* orthorhombic K₂PdPt₂S₄ in Fmmm, no. 69: ML-r2SCAN+rVV10 shifted to the HSE06 gap refractive index at 589 nm for light polarized along c 3.07
* rhombohedral Mg₃Ni₃TiO₈ in R3̄m, no. 166: ML-r2SCAN+U shifted to the HSE06 gap refractive index at 589 nm for light polarized along c 1.97
* orthorhombic Sc₂Nb₃O₈Cr₂ in Pnnm, no. 58: ML-r2SCAN shifted to the HSE06 gap refractive index at 589 nm for light polarized along c 3.40
* orthorhombic Ni₂GeO₃ in Immm, no. 71: ML-r2SCAN shifted to the HSE06 gap refractive index at 589 nm for light polarized along c 2.68